{"compound": "Ca2N–ML BiOCl interface", "method": "ML-r2SCAN+rVV10 with HSE06 band edges", "remark": "this method failed a lab check", "electron barrier [eV]": -0.35}
{"compound": "O dissolved in Ru at 600 K", "method": "ML-DFT-r2SCAN", "free energy of segregation to grain boundaries [eV]": -1.46}
{"compound": "NaSi2As3", "space_group": "P42/nmc", "method": "ML-DFT-r2SCAN", "electron effective mass [electron masses]": 0.32}
{"compound": "rhombohedral Au2PbAg4", "space_group": "R-3m", "method": "ML-DFT-r2SCAN", "estimated band gap [eV]": 0.00}
{"compound": "PbGa8Ti7O28", "space_group": "P1", "method": "ML-DFT-r2SCAN", "electronic permittivity by r2SCAN": 4.08}
{"compound": "triclinic C24H32Br6N4Pb", "space_group": "P-1", "method": "ML-DFT-r2SCAN", "electronic permittivity by r2SCAN": 3.27}
{"compound": "rhombohedral Mo2Cr2ZnNa2H2O15", "space_group": "R-3m", "method": "ML-DFT-r2SCAN", "shear modulus [GPa]": 20.0}
{"compound": "IrO2(110)–ML MoTe2 interface", "method": "ML-r2SCAN+rVV10", "unrelaxed work of separation [J/m²]": 0.55}
{"compound": "rhombohedral RbDyS2(0001) on top of cubic HgF2(110)", "method": "ML-r2SCAN+rVV10 with HSE06 band edges", "remark": "4f levels left out", "valence offset (film less substrate) [eV]": 2.20}
{"compound": "rhombohedral BiAg3Se3", "space_group": "R-3", "method": "ML-DFT-HSE06", "estimated band gap [eV]": 1.32}
{"compound": "Li8AlV2N7", "space_group": "P4mm", "method": "ML-DFT-r2SCAN", "shear modulus [GPa]": 74}
{"compound": "Au(111) on La2O3(0001) (A-type sesquioxide structure)", "method": "ML-r2SCAN+rVV10 with HSE06 band edges", "electron barrier [eV]": 3.20}
{"compound": "Ba3Y2Si4Ge2", "space_group": "Fmmm", "method": "ML-DFT-r2SCAN", "bulk modulus [GPa]": 51.3}
{"compound": "rhombohedral RbInC2O6", "space_group": "R-3", "system": "C_Rb, defect formation energy minimized over growth conditions", "method": "ML-r2SCAN with HSE06 band edges", "remark": "further charges may be stable", "formation energy with Fermi level in mid gap [eV]": 3.69}
{"compound": "trigonal AgBe4ScTe3Se3", "space_group": "P3_2", "system": "(11-21) surface", "method": "ML-RPBE", "adsorption energy of H by RPBE [eV]": 0.66}
{"compound": "chalcopyrite-type ZnSnSb2(110)/cubic GaSb(110)", "method": "ML-r2SCAN+rVV10", "remark": "this method failed a lab check", "work of separation [J/m²]": 1.40}
{"compound": "HfMnPtZn", "space_group": "F-43m", "method": "ML-DFT-r2SCAN", "plasma frequency [eV]": 3.52}
{"compound": "Hf3Ag/a-ZrO2", "method": "ML-DFT-r2SCAN", "remark": "a learned potential made the glass; this method failed a lab check", "effective work function [eV]": 3.71}
{"compound": "orthorhombic GaGe9Te3S7", "space_group": "Pna2_1", "system": "(100) surface", "method": "an ML model of the study of adsorption in HSE06 (starting from r2SCAN's structures)", "adsorption energy of COOH by HSE06 [eV]": -0.25}
{"compound": "orthorhombic Mn3Pd13", "space_group": "Amm2", "method": "ML-DFT-r2SCAN", "plasma frequency [eV]": 3.97}
{"compound": "hexagonal ZnHf4GeC2", "space_group": "P-6m2", "system": "(11-22) surface", "method": "an ML model of the study of adsorption in HSE06+D4 (starting from r2SCAN's structures)", "adsorption energy of O by HSE06+D4 [eV]": -2.90}
{"compound": "amorphous SiO2/HfO2 with an oxide layer of 75% Tb and 25% Y", "method": "ML-DFT-r2SCAN", "remark": "a learned potential made the glass; this method failed a lab check; the HfO2 is largely crystalline", "threshold shift [V]": -0.409}
{"compound": "I41/amd Sn(100) on I4/mmm Sr2TiO4(001), fit 2", "method": "ML-r2SCAN+rVV10", "remark": "this method failed a lab check", "work of separation [J/m²]": 0.66}
{"compound": "amorphous Si72Ga28 oxide", "method": "ML-DFT-r2SCAN", "remark": "a learned potential made the glass", "static dielectric constant": 5.03}
{"compound": "monoclinic CoCu2B2O6", "space_group": "P2_1/c", "method": "ML-PBE0", "static dielectric constant": 7.8}
{"compound": "orthorhombic Fe2Mg3O5", "space_group": "Immm", "method": "ML-r2SCAN+U and HSE06", "static dielectric constant": 12.3}
{"compound": "triclinic Zr6TeSO16", "space_group": "P1", "system": "Te_i, defect formation energy minimized over growth conditions", "method": "ML-r2SCAN with HSE06 band edges", "remark": "further charges may be stable", "formation energy with Fermi level in mid gap [eV]": 3.55}
{"compound": "tetragonal Tl2Se2S", "space_group": "I-4", "method": "ML-r2SCAN+rVV10", "hole mass [m_e]": 0.87}
{"compound": "monoclinic SnCs5Sb3", "space_group": "P2_1/c", "method": "ML-DFT-r2SCAN", "electronic permittivity by r2SCAN": 6.79}
{"compound": "triclinic NiCu2Sc3Ba9Ge3O12", "space_group": "P1", "method": "ML-r2SCAN+rVV10", "estimated band gap [eV]": 0.00}
{"compound": "monoclinic AuRb2F6", "space_group": "C2/m", "method": "ML-DFT-r2SCAN", "estimated band gap [eV]": 1.08}
{"compound": "hexagonal CuZr3Sc2Sb3", "space_group": "P6_3/mcm", "method": "ML-r2SCAN+rVV10", "estimated band gap [eV]": 0.00}